HoMnPS (Cc); ML-r2SCAN+rVV10; mh*: 1.53 m₀